Predictions of a model fitted to DFT for possibly hypothetical materials (not first-principles results).

We ran ML-r2SCAN+rVV10 shifted to the HSE06 gap on KAg₂Cl₃ (Cmcm, orthorhombic) and found that its static electronic birefringence is 0.043. We ran ML-r2SCAN+rVV10 shifted to the HSE06 gap on CrGeTe₃ (CGT) (R3̄, rhombohedral) and found that its static electronic birefringence is 0.50. When LaLuBr₂NCl (C2, monoclinic) is calculated with ML-r2SCAN+rVV10 shifted to the HSE06 gap, the static electronic birefringence is 0.073. We ran ML-r2SCAN+U shifted to the HSE06 gap on BaMnF6 (R-3) and found that its static electronic birefringence is 0.0194. When LaMnCl4 (C2/c) is calculated with ML-r2SCAN+rVV10 shifted to the HSE06 gap, the static electronic birefringence is 0.123. We ran ML-r2SCAN+U shifted to the HSE06 gap on GdTmCr2O8 (I-4m2) and found that its static electronic birefringence is 0.172. We ran ML-r2SCAN shifted to the HSE06 gap + spin-orbit coupling on ScPaGe₂O₈ (I4̄m2, tetragonal) and found that its static electronic birefringence is 0.076. When AgBF₆ (R3̄, rhombohedral) is calculated with ML-r2SCAN shifted to the HSE06 gap, the static electronic birefringence is 0.155.